Estimates only: a machine-learned model predicted what each named method would give, and no value below is a calculation or measurement. Some random noise has been added.

The predicted relaxed film-substrate work of separation for Ir(001) deposited over 4.1 atoms/nm² of Cl on Bi2O3(010) (remark: not checked against measurements), using ML-DFT-r2SCAN, is about 0.1 J/m^2.
Our ML-DFT-r2SCAN estimate of the relaxed interfacial work of separation for ZrN(001) coated with CuZn(110), with a sheet density of 8.5e14 F atoms per cm² at the boundary (remark: not checked against measurements) is about 0.3 J/m^2.
[ML-DFT-r2SCAN] The interfacial work of separation for an interface holding P at 14.3 atoms per nm² between Cr(110) and TaN-terminated ε-TaN-structured TaN(11-21) (remark: not checked against measurements) is 2.1 J/m^2.
If you need the relaxed separation work for InTaO4(010) covered first with C at a dose of 1.1e15 cm^-2 and then with Pt3Sn(111) (remark: not checked against measurements), ML-DFT-r2SCAN gives about 0.59 J/m^2.
ML-r2SCAN+rVV10 | W(110) on Nb2O5(110) with Cl at an areal density of 8.2 nm^-2 where the two meet (remark: this method failed a lab check: a work of adhesion's change between two substrates) | relaxed work of adhesion | 0.35 J/m^2
If ML-r2SCAN+rVV10 is used for W(110) in contact with N-terminated ε-TaN-structured TaN(11-21) across an interface containing F at a dose of 8.6e14 cm^-2 (remark: this method has passed no lab check, and failed one on pairs that react), the resulting work of separation after relaxation is 1.2 J/m^2.
The ML-r2SCAN+rVV10 relaxed work of separation for an overlayer of Ag(001) on WSi2(001) with O impurities at 1.1e15 cm⁻² at the buried interface (remark: this method has passed no lab check, and failed one on pairs that react) is 0.47 J/m^2.
The ML-DFT-r2SCAN relaxed interfacial work of separation for an interface holding an amount of Cr equivalent to 1/4 ML between TiN(001) and NiGe(210) (remark: not checked against measurements) is about 2.0 J/m^2.
The work of separation obtained with ML-r2SCAN+rVV10 for Pt3Sn(111)/InTaO4(010) with 0.15 ML of F between film and substrate (remark: this method failed a lab check: a work of adhesion's change between two substrates) is 1.3 J/m^2.
If ML-r2SCAN+rVV10 is used for CuPd(110) on Mo2N(001) with F at 8.3 atoms per nm² trapped beneath the film (remark: this method has passed no lab check, and failed one on pairs that react), the resulting relaxed work of separation (impurity left on the energetically preferred surface) is about 1.2 J/m^2.
When Ru(0001) on Ta2C(01-12) with Zr at an areal density of 9.9 nm^-2 trapped beneath the film (remark: this method has passed no lab check, and failed one on pairs that react) is treated with ML-r2SCAN+rVV10, the film-substrate work of separation (including relaxation, with the impurity remaining on the surface where it is more stable) is 4.5 J/m^2.
The relaxed separation energy per unit area that ML-r2SCAN+rVV10 assigns to V(110)/MgAl2O4(001) with O at an areal density of 13.8 nm^-2 between film and substrate (remark: this method failed a lab check: a work of adhesion's change between two substrates) is about 0.67 J/m^2.
Result for VB(101) covered first with N at 4.4 atoms per nm² and then with TiN(001) (remark: not checked against measurements), ML-DFT-r2SCAN level, separation energy per unit area (after relaxation, impurity kept on the side that minimizes the energy): 2.0 J/m^2.
In the case of the Ru(0001)/LaAlO3(10-14) stack with 6.6 O atoms per square nanometre between the layers (remark: not checked against measurements), the relaxed work of separation (impurity left on the energetically preferred surface) from ML-DFT-r2SCAN is 1.24 J/m^2.
